Ca$_{0.5}$Ba$_{0.5}$HfO$_3$/Pb$_{0.5}$Ba$_{0.5}$TiO$_3$ heterojunction on BaTiO$_3$(001) by an ML model of a dielectric-dependent hybrid + spin-orbit coupling (remark: this method failed a lab check) => hole barrier from the first layer into the second -1.34 eV
Y$_4$Mg$_3$Ga$_{10}$Ag$_5$ (space group P312) by ML-r2SCAN (remark: without LO-TO splitting) => highest zone-center phonon frequency 262 cm-1
NbSb$_2$Te (space group P4/mmm), (1 1 0) surface plane by ML-r²SCAN+rVV10 => work function 4.43 eV
PtAuF$_6$ (space group P$\bar{1}$) by ML-HSE06 => estimated band gap 2.44 eV
CdSc2S4 (space group Imma) by ML-r2SCAN => bulk modulus 77 GPa
PtBi$_2$/AlN(10$\bar{1}$0) stack by ML-r²SCAN with HSE06 band edges (remark: this method failed a lab check) => electron barrier 3.02 eV
NbV$_3$Sb$_4$O$_{16}$ (space group Fddd) by ML-r2SCAN => mean lattice thermal conductivity with one isotope of each element at 300 K by the Boltzmann equation in r2SCAN 1.51 W/(m K)
bilayer of CuCl$_2$O$_8$ by ML-r²SCAN+rVV10 (remark: this method failed a lab check) => work of separation 0.203 J/m²
amorphous La$_2$O$_3$-ZrO$_2$-GeO$_2$ (molar ratio 35.1:59.5:5.4) by ML-r²SCAN+rVV10 (remark: a learned potential made the glass) => Young's modulus 100 GPa
Ag$_{0.5}$K$_{0.5}$NbO$_3$/PbTiO$_3$ heterojunction on K$_{0.5}$Ag$_{0.5}$TaO$_3$(001) by an ML model of a dielectric-dependent hybrid + spin-orbit coupling (remark: this method failed a lab check) => electron barrier from the first layer into the second 0.45 eV
amorphous Sb43Sr34Al20Ti3 oxynitride with 34% N by an ML model of a learned potential => density 4.47 g/cm³
NaCdBS3 (space group Cc), Sm on Na's site by ML-HSE06 (remark: further charges may be stable; 4f levels left out) => transition level above valence band (0/-1) 3.18 eV
Nb$_2$O$_5$(110) (B-type pentoxide structure)/Re(0001) interface by ML-r²SCAN+rVV10 (remark: this method failed a lab check) => work of separation 1.48 J/m²
β-AlGa$_{0.75}$In$_{0.25}$O$_3$/β-AlGaO$_3$ heterojunction on β-Al$_{0.5}$In$_{0.25}$Ga$_{1.25}$O$_3$(010) by an ML model of a dielectric-dependent hybrid + spin-orbit coupling (remark: this method failed a lab check) => electron barrier from the first layer into the second 0.44 eV
CaSiN2 (space group Pbca), Li on Ca's site, in the growth that favours it most by ML-r²SCAN with HSE06 band edges (remark: further charges may be stable) => formation energy with Fermi level in mid gap -0.14 eV
Zr$_5$Ir$_2$In$_4$ (space group Pbam) by ML-r2SCAN => bulk modulus 123 GPa
Sc$_6$CoIr$_5$ (space group Cmmm) by ML-r2SCAN => formation energy -1.00 eV/atom
MnF$_2$(100) (P4$_2$/mnm) with a Nb$_3$Ge(110) (Pm$\bar{3}$n) overlayer by ML-r²SCAN+rVV10 (remark: this method failed a lab check) => work of separation 1.73 J/m²
bilayer of CdAs$_2$O$_4$ by ML-r²SCAN+rVV10 (remark: this method failed a lab check) => work of separation 0.344 J/m²
crystalline Nb3W on amorphous ZrO2 by ML-r2SCAN (remark: a learned potential made the glass; this method failed a lab check) => effective work function 3.72 eV
BeAl$_2$O$_4$(100) (olivine structure)/In(101) interface by ML-r²SCAN+rVV10 with HSE06 band edges => electron barrier 4.50 eV
LaAlO$_3$(10$\bar{1}$0) (rhombohedral perovskite structure)/Al(111) interface by ML-r²SCAN+rVV10 (remark: this method failed a lab check) => work of separation 0.99 J/m²
GaVMoO$_6$ (space group P4$_2$nm) by ML-r²SCAN+U+rVV10 => estimated band gap 1.15 eV
amorphous ZnO-GeO$_2$-WO$_3$-Al$_2$O$_3$ (molar ratio 46.9:30.2:18.8:4.2) by ML-r²SCAN+rVV10 (remark: a learned potential made the glass) => density 5.28 g/cm³